Please note that all values here are machine-learned estimates of the indicated method's results, not actual calculations or measurements. Some random noise has been added.

The short answer is that the ML-r2SCAN segregation energy (final minus initial energy as the dopant leaves the semiconductor interior for the best interface site) for interstitial S located at the Si(001)/PtGe boundary (remark: an idealized interface) is -3.3 eV.
We report the ML-HSE06 cluster binding energy (isolated neutral vacancy and dopants minus the neutral cluster) for a cluster of one S and three C substituted next to a vacancy in Si (Fd-3m) as 4.4 eV.
Turning to Ag(001)/Fe2P-type Pd2Si(11-21) with 6.6e14 atoms/cm² of N between film and substrate (remark: not checked against measurements), the ML-r2SCAN relaxed separation work (lower of the values for leaving the impurity on the film or on the substrate) amounts to 0.96 J/m².
The neutral complex binding energy obtained with ML-HSE06 for the As_N substitutional defect immediately neighbouring the Cl interstitial in GaN is 0.60 eV.
Within the ML-r2SCAN approximation, the work of separation after relaxation for TiSi(110) (FeB structure) coated with Au(001), with a sheet density of 7.2e14 B atoms per cm² at the boundary (remark: not checked against measurements) takes the value 1.7 J/m².
Within the ML-r2SCAN approximation, the relaxed film-substrate work of separation for Nb(110)/HfO2(210) (polar orthorhombic hafnia structure) with F at a coverage of 0.87 ML between film and substrate (remark: not checked against measurements) takes the value about 0.7 J/m2.
The ML-HSE06 functional places the defect-pair binding energy for the nearest-neighbour pair of a single vanadium interstitial and the As_O substitutional defect in SnO (remark: all defects neutral) at about 1.2 eV.
ML-HSE06 puts the defect-pair binding energy for the Sc_Ge substitutional defect and the Nb interstitial on neighbouring sites in SiGe (F-43m) (remark: all defects neutral) at 2.1 eV.
What does ML-HSE06 give for the binding energy (cost of moving the two defects far apart, all species neutral) of interstitial Ru directly beside F on the As sublattice in In0.5Ga0.5As, with In and Ga in alternate (001) planes (the real alloy is mostly random)? about 1.3 eV.
System: TiAl(101) bonded to La2SiO5(-101) (X1 oxyorthosilicate structure) with C at a dose of 8.3e14 cm^-2 in between (remark: not checked against measurements); functional: ML-r2SCAN; relaxed interfacial work of separation: 1.11 J/m².
Result for a complex of one Cu atom in an interstitial position and a single Li interstitial at nearest-neighbour separation in germanium, ML-HSE06 level, pair stabilization energy (energy saved by combining two neutral defects into a neutral complex): 0.8 eV.
The interface segregation energy (referenced to the dopant inside the semiconductor, negative if the best interface site attracts it) obtained with ML-r2SCAN for an interface between Cr3Si and SiGe(001) containing one Au atom in an interstitial position (remark: an idealized interface) is -2.4 eV.
Evaluating the interfacial work of separation for Sn(100) on Sc-ended ScB2(0001) (aluminium diboride structure) with an amount of Cl equivalent to 0.42 ML where the two meet (remark: this method has passed no lab check, and failed one on pairs that react) with ML-r2SCAN+rVV10 gives about 0.9 J/m².
The ML-r2SCAN data give the dopant segregation energy for an interface between Mo3Si and Si(111) containing one Cr atom in an interstitial position (remark: an idealized interface) as about -1.7 eV.
The ML-HSE06 neutral complex binding energy for the Pt_i defect in the first coordination shell of one Br atom in place of a host O atom in Ga2O3 (C2/m) is -0.5 eV.
